Crystal; Space group; Theory; Predicted band gap [eV]
monoclinic Li₅Fe₂Cu₂I₁₂; C2/c, No. 15; ML-HSE06 hybrid DFT; 1.39
monoclinic Cs₃GaS₃; P2₁/c, No. 14; ML-HSE06 hybrid DFT; 3.84
Mg2Be2As2Te; R-3m; ML-HSE06+D3; 1.23
RbAuBrCl2; C2/m; ML-HSE06 hybrid DFT; 1.10
rhombohedral La₅Bi₃Al₈O₂₄; R3, No. 146; ML-HSE06 hybrid DFT; 4.59
triclinic Ca₇Y₂O₁₀; P1̄, No. 2; ML-HSE06 hybrid DFT; 5.48
KBiP2S6; P21; ML-HSE06 hybrid DFT; 3.10
orthorhombic Ba₂Nb₃N₆; Pcca, No. 54; ML-HSE06 hybrid DFT; 0.00